TlHg2AlTe4 in I-42m, (102) surface
functional: ML-r2SCAN+rVV10
γ$_{surf}$: 0.30 J m⁻²

Cu1 Si2 (1 1 0) in Fm$\bar{3}$m
functional: ML-r²SCAN
γ$_{surf}$: 0.74 J m⁻²